Q: What does ML-HSE06+D3 give for SSe15O32 (space group Cm)?
A: The estimated band gap is 4.2 eV.

Q: What does ML-HSE06 hybrid DFT give for LiGa$_{6}$O$_{20}$P$_{4}$ (space group P$\bar{1}$, triclinic)?
A: The estimated band gap is 2.5 eV.

Task: estimate the ML-HSE06+D3 result for MgGeS$_{2}$ (space group R$\bar{3}$m, rhombohedral).
Answer: estimated band gap 1.6 eV

Task: estimate the ML-HSEsol result for PuSn$_{11}$Li$_{8}$Br$_{32}$ (space group C2/m, monoclinic).
Answer: estimated band gap 1.5 eV

Q: What does ML-HSE06 hybrid DFT give for YbPtSn (space group P-62m)?
A: The estimated band gap is 0.0 eV.

Task: estimate the ML-DD-r2SCANH result for YOF (space group R$\bar{3}$m, rhombohedral).
Answer: estimated band gap 8.3 eV

Q: What does ML-HSE06 hybrid DFT give for C$_{15}$H$_{12}$ClN$_{3}$O$_{5}$ (space group P2$_{1}$, monoclinic)?
A: The estimated band gap is 3.0 eV.

Q: What does ML-HSE06 hybrid DFT give for C$_{13}$H$_{9}$N$_{5}$O$_{5}$Zn (space group C2/c, monoclinic)?
A: The estimated band gap is 4.0 eV.

Task: estimate the ML-HSE06 hybrid DFT result for Al$_{31}$CuO$_{48}$ (space group R3, rhombohedral).
Answer: estimated band gap 2.9 eV

Q: What does ML-HSE06 hybrid DFT give for Na2YReN4 (space group I212121)?
A: The estimated band gap is 2.9 eV.

Q: What does ML-evGW0 give for ordered TlIn$_{0.5}$Ga$_{0.5}$Te$_{2}$ (space group I$\bar{4}$, tetragonal)?
A: The estimated band gap is 1.6 eV.

Task: estimate the ML-HSE06 hybrid DFT result for CaCrClF10 (space group R-3).
Answer: estimated band gap 4.2 eV